Zr2InSnB4Te7 [P-6m2] by ML-r2SCAN -> bulk modulus 32.4 GPa